Compound  Symmetry  Case  Method  Result
SrAl2H8  C2/m  at 300 K  ML-DFT-r2SCAN  isotopically pure lattice thermal conductivity 3 W/(m K)
PbSn3Se4  Pm  -  ML-DFT-r2SCAN  mean lattice thermal conductivity with one isotope of each element at 300 K by the Boltzmann equation in r2SCAN 1.2 W/(m K)